Neural-network predictions for real and hypothetical materials (not first-principles results).

81.6SnO2·16.3GeO2·2In2O3 glass was studied in ML-r2SCAN+rVV10 (remark: a learned potential made the glass), where its mass per unit volume equals 6.26 g/cm³.
non-crystalline Fe50Co22Si11B17 was studied in ML-r²SCAN (remark: a learned potential made the glass), where its mass per unit volume equals 7.26 g/cm³.